Estimates, from a fitted model

In the case of F4 Mg1 Rb1, the room-temperature ML-estimated bulk modulus B is 30.4 gigapascals.

In the case of Sm3Al5Te12, the room-temperature ML-estimated bulk modulus B is 28.3 gigapascals.

In the case of Se7 Yb5, the room-temperature ML-estimated bulk modulus B is 56 gigapascals.

In the case of La1 Ni4 P12, the room-temperature ML-estimated bulk modulus B is 132 gigapascals.

In the case of LaSn2Ru2, the room-temperature ML-estimated bulk modulus B is 103 gigapascals.

In the case of CsIn0.995Ti0.005SiO4, the room-temperature ML-estimated bulk modulus B is 38.1 gigapascals.